Output of a DFT surrogate for real and hypothetical materials (not calculations):

[ML-DFT (r2SCAN)] a-Si–Al–Ge–O (18.2 at.% Si, 10.5 at.% Al, 6.3 at.% Ge and 64.9 at.% O) (remark: a learned potential made the glass): static relative permittivity = 5.08
[ML-DFT (r2SCAN)] a-Si–K–B–O (16.8 at.% Si, 13.4 at.% K, 11.8 at.% B and 58 at.% O) (remark: a learned potential made the glass): static relative permittivity = 5.41
[ML-DFT (r2SCAN)] amorphous Ge12Te67Se21 (remark: a learned potential made the glass): static relative permittivity = 25.8
[ML-DFT (r2SCAN)] a-B–Al–O–N (23.1 at.% B, 21.3 at.% Al, 34 at.% O and 21.7 at.% N) (remark: a learned potential made the glass): static relative permittivity = 6.97
[ML-DFT (r2SCAN)] a-Ta–Al–Ti–O (20 at.% Ta, 7.8 at.% Al, 3.4 at.% Ti and 68.7 at.% O) (remark: a learned potential made the glass): static relative permittivity = 15.6
[ML-DFT (r2SCAN)] a-As5Se2S3 (remark: a learned potential made the glass): static relative permittivity = 10.3
[ML-DFT (r2SCAN)] amorphous Si50B25Ba23Al2 oxide (remark: a learned potential made the glass): static relative permittivity = 6.84
[ML-DFT (r2SCAN)] amorphous B57Si28P15 oxide (remark: a learned potential made the glass): static relative permittivity = 3.80
[ML-DFT (r2SCAN)] a-Sn–Si–Zn–In–O (21.8 at.% Sn, 8 at.% Si, 2.8 at.% Zn, 2.1 at.% In and 65.4 at.% O) (remark: a learned potential made the glass): static relative permittivity = 12.0
[ML-DFT (r2SCAN)] amorphous Si68Al32 oxynitride with 56% N (remark: a learned potential made the glass): static relative permittivity = 7.8
[ML-DFT (r2SCAN)] a-La–Nb–O (25.9 at.% La, 10.1 at.% Nb and 64 at.% O) (remark: a learned potential made the glass): static relative permittivity = 24.6
[ML-DFT (r2SCAN)] a-Nb–Ti–Pb–O (18 at.% Nb, 8.7 at.% Ti, 5.5 at.% Pb and 67.8 at.% O) (remark: a learned potential made the glass): static relative permittivity = 26.2